Output of a DFT surrogate for materials that may not exist:

Within ML-r2SCAN meta-GGA, Ta<sub>2</sub>MgPt<sub>2</sub> in P4/mbm, #127 is found to have a density of states at the Fermi energy of 0.477 per eV per atom.